{"compound": "hafnium oxide–Ta3W interface, with 7 interfacial O atoms per nm²", "method": "ML-r²SCAN", "remark": "a learned potential made the glass; this method failed a lab check", "EWF [eV]": 4.0}
{"compound": "hafnium oxide–crystalline NbWC2 interface", "method": "ML-r²SCAN", "remark": "a learned potential made the glass; this method failed a lab check", "EWF [eV]": 4.2}